Surrogate-model predictions

Calculations on Pnma PtSi(100) on R3m InSe(0001) with estimated r²SCAN+rVV10 (remark: this method failed a lab check: work of separation) yield a work of separation of 0.41 J/m². With estimated r²SCAN+rVV10, we obtain for Pm-3m CuAu3(100) on P21/c NdS2(010) (remark: this method failed a lab check: work of separation) a work of separation of 1.27 J/m². Calculations on tetragonal Pd<sub>4</sub>S(100) on a tetragonal CsAgO(110) substrate with estimated r²SCAN+rVV10 (remark: this method failed a lab check: work of separation) yield a work of separation of 1.06 J/m². With estimated r²SCAN+rVV10, we obtain for orthorhombic NiSi(111) on a hexagonal InGaO<sub>3</sub>(0001) substrate (remark: this method failed a lab check: work of separation) a work of separation of 2.05 J/m².